ML-r2SCAN gives K₃NaHo₄S₈ (Cm) (temperature: 300 K) a ρc_v of 1.56 MJ/(m³ K).

ML-r2SCAN predicts that CuZn₂BiS₄ (I4̄2m) (temperature: 300 K) has a ρc_v of 1.74 MJ/(m³ K).